In place of calculations or measurements, all entries below give a machine-learned model's estimate of what the named method would yield. Some random noise has been added.

What does ML-estimated HSE06 give for the defect-defect binding energy of zinc-blende GaSb with an interstitial S atom sitting right next to an interstitial Al atom (remark: all defects neutral)? 0.7 eV.
Here the binding energy (neutral pair relative to its separate neutral parts, positive if bound) for one Ni atom adsorbed on the sheet next to As at a site normally held by Se in monolayer MoSe2 is given by ML-estimated HSE06 as 1.92 eV.
The value we adopt for the ML-estimated HSE06 complex binding energy (sum of the two neutral formation energies minus that of the neutral pair) of Mn at an interstitial site in the first coordination shell of a single O atom replacing As in zinc-blende GaAs is 1.54 eV.
The short answer is that the ML-estimated HSE06 defect-defect binding energy for the first-neighbour pair formed by an interstitial C atom and a single Ru interstitial in litharge-type SnO (remark: all defects neutral) is 1.8 eV.
Note that the ML-estimated HSE06 neutral-pair binding energy (positive when the pair is more stable than its separate neutral parts) for the vanadium-on-In substitution and a single N interstitial in adjacent positions in the zinc-blende InP lattice is 2.8 eV.
Note on a single Cl atom replacing S and substitutional Cr on the W site in adjacent positions in the WS2 (P63/mmc) lattice: pairing energy (isolated neutral defects minus neutral pair, positive if bound) with ML-estimated HSE06 is 1.1 eV.
Result for bulk 2H-WSe2 with one Mg atom in place of a host W atom sitting right next to O at an interstitial site (remark: all defects neutral), ML-estimated HSE06 level, pairwise binding energy: 1.1 eV.
For ZnTe (F-43m) containing one Cu atom in an interstitial position and one Cu atom in place of a host Zn atom as nearest neighbours, the ML-estimated HSE06 neutral-state binding energy is 2.20 eV.
Q: What is the ML-estimated HSE06 binding energy (cost of moving the two defects far apart, all species neutral) for the nearest-neighbour configuration of one F atom in an interstitial position and the La-on-Zn substitution in zinc-blende ZnSe? A: 3.2 eV.
In this work, the pair binding energy (neutral charge states, negative if unbound) for the Pd_i defect paired with substitutional Br on the O site at nearest-neighbour distance in ZnO at the ML-estimated HSE06 level is -0.20 eV.
Result for substitutional Ge on the Al site and a single Bi atom replacing O on neighbouring sites in θ-Al2O3, ML-estimated HSE06 level, neutral-pair binding energy (positive when the pair is more stable than its separate neutral parts): about 3.1 eV.
The table lists the ML-estimated HSE06 defect-pair binding energy (all species neutral, positive for attraction) for the V_O defect with interstitial Li as its nearest neighbour in SrTiO3 as 0.82 eV.
Based on ML-estimated HSE06, the defect binding energy (pair and separate parts all uncharged, positive means bound) for BAs (F-43m) with W occupying one B site sitting right next to the O-on-As substitution is estimated at 2.49 eV.
The ML-estimated HSE06 result for the binding energy (drop in energy from two distant neutral defects to one neutral pair) of the first-neighbour pair formed by an interstitial Sc atom and substitutional In on the Ga site in zinc-blende GaAs is about 0.5 eV.
The ML-estimated HSE06 result for the binding energy (cost of moving the two defects far apart, all species neutral) of the Hf interstitial as a nearest neighbour of Y at a site normally held by Zr in ZrSiO4 is 6.6 eV.
